## Pd13S2(001) slab [P-1, #2]
an ML model of the study of adsorption in HSE06 (starting from r2SCAN's structures) results
oxygen adsorption energy calculated with the HSE06 hybrid functional: 1.51 eV

## BCo4Al3 [P4/mmm], (001) surface
an ML model of the study of adsorption in HSE06 (starting from r2SCAN's structures) results
HSE06 adsorption energy of CO: -2.06 eV

## Ti3Fe9Ge4(221) slab [Pm-3m, #221]
ML-RPBE results
DFT-RPBE CO adsorption energy: -2.21 eV

## NiTaC(001) slab [Pmmn, #59]
ML-r²SCAN results
meta-GGA (r2SCAN) adsorption energy for *O: -0.30 eV

## In14Cu3Te21S4 [R-3m], (0001) surface
ML-RPBE results
energy of oxygen adsorption with the revised Perdew–Burke–Ernzerhof (RPBE) functional: 1.63 eV

## infinite-layer PrNiO2(001) slab
ML-r²SCAN results
meta-GGA (r2SCAN) adsorption energy for *O: 0.21 eV

## Al2VB5(010) slab [Cmcm, #63]
ML-RPBE results
energy of oxygen adsorption with the revised Perdew–Burke–Ernzerhof (RPBE) functional: -1.41 eV

## Pb2AgAl(111) slab [F-43m, #216]
ML-r²SCAN results
meta-GGA (r2SCAN) adsorption energy for *C: 3.91 eV

## TaGaAs [C2/m], (201) surface
ML-RPBE results
energy of oxygen adsorption with the revised Perdew–Burke–Ernzerhof (RPBE) functional: -0.87 eV

## Ni2Cu2Ti3In(01-18) slab [R-3m, #166]
an ML model of the study of adsorption in HSE06+D4 (starting from r2SCAN's structures) results
N adsorption energy (HSE06+D4): -2.73 eV

## Mn8Nb6V3Te22 [P-6m2], (11-21) surface
ML-RPBE results
energy of oxygen adsorption with the revised Perdew–Burke–Ernzerhof (RPBE) functional: -1.15 eV

## SiTaRe(001) slab [P4/nmm, #129]
ML-RPBE results
energy of hydrogen adsorption with the revised Perdew–Burke–Ernzerhof (RPBE) functional: -0.37 eV

## Ca6P2N(010) slab [P21/c, #14]
ML-RPBE results
energy of nitrogen adsorption with the revised Perdew–Burke–Ernzerhof (RPBE) functional: -0.64 eV

## Hf2Co3Ru(20-25) slab [R-3m, #166]
an ML model of the study of adsorption in HSE06+D4 (starting from r2SCAN's structures) results
H adsorption energy (HSE06+D4): -1.08 eV

## Hf3Ni3PtAlGe4(0001) slab [R3m, #160]
ML-RPBE results
energy of hydrogen adsorption with the revised Perdew–Burke–Ernzerhof (RPBE) functional: -0.41 eV

## Co3Pd8(113) slab [C2/m, #12]
ML-RPBE results
energy of hydrogen adsorption with the revised Perdew–Burke–Ernzerhof (RPBE) functional: -0.33 eV

## Y3AlPo6(001) slab [P21, #4]
ML-r²SCAN results
meta-GGA (r2SCAN) adsorption energy for *S: -0.75 eV

## Na8CaPd36Pb21 [C2/m], (010) surface
ML-RPBE results
DFT-RPBE CH3 adsorption energy: 0.97 eV

## Gd3Ga5S12 [Ia-3d], (110) surface
an ML model of the study of adsorption in HSE06 (starting from r2SCAN's structures) results
fluorine adsorption energy calculated with the HSE06 hybrid functional: -0.47 eV

## IrPt2Zn2Al2(01-15) slab [R-3m, #166]
ML-RPBE results
energy of hydrogen adsorption with the revised Perdew–Burke–Ernzerhof (RPBE) functional: -0.36 eV

## Y4IrTe3(110) slab [Cmcm, #63]
ML-RPBE results
DFT-RPBE CO adsorption energy: -1.33 eV

## Eu3InO [Pm-3m], (111) surface
an ML model of the study of adsorption in HSE06 (starting from r2SCAN+rVV10's structures) results
sulfur adsorption energy calculated with the HSE06 hybrid functional: -2.91 eV

## YMgZr4AlAg(120) slab [Fdd2, #43]
ML-RPBE results
energy of carbon adsorption with the revised Perdew–Burke–Ernzerhof (RPBE) functional: 0.57 eV

## Al3Fe3Ge5(100) slab [C2/m, #12]
ML-RPBE results
energy of hydrogen adsorption with the revised Perdew–Burke–Ernzerhof (RPBE) functional: -0.20 eV

## TbNi2Ge2(103) slab [I4/mmm, #139]
ML-RPBE results
energy of nitrogen adsorption with the revised Perdew–Burke–Ernzerhof (RPBE) functional: 0.04 eV

## Hf2Zr8Ti(10-1) slab [C2/m, #12]
ML-r²SCAN results
ΔE_OH* (r2SCAN): -2.52 eV

## Mg2GaTaO6(10-2) slab [P21/c, #14]
an ML model of the study of adsorption in HSE06 (starting from r2SCAN's structures) results
hydrogen adsorption energy calculated with the HSE06 hybrid functional: 0.44 eV

## Pd2ZnSi(110) slab [Fm-3m, #225]
an ML model of the study of adsorption in HSE06 (starting from r2SCAN's structures) results
hydrogen adsorption energy calculated with the HSE06 hybrid functional: -0.24 eV

## PdZrZn(013) slab [Pnma, #62]
an ML model of the study of adsorption in HSE06 (starting from r2SCAN's structures) results
HSE06 adsorption energy of CO: -1.85 eV

## Na2TaVSe4 [P-6m2], (0001) surface
an ML model of the study of adsorption in HSE06 (starting from r2SCAN's structures) results
HSE06 adsorption energy of CO: -0.45 eV

## Ag13Si2(113) slab [P-1, #2]
ML-RPBE results
energy of chlorine adsorption with the revised Perdew–Burke–Ernzerhof (RPBE) functional: -0.82 eV

## HfFeIr(010) slab [Imma, #74]
ML-r²SCAN results
meta-GGA (r2SCAN) adsorption energy for *H: -0.96 eV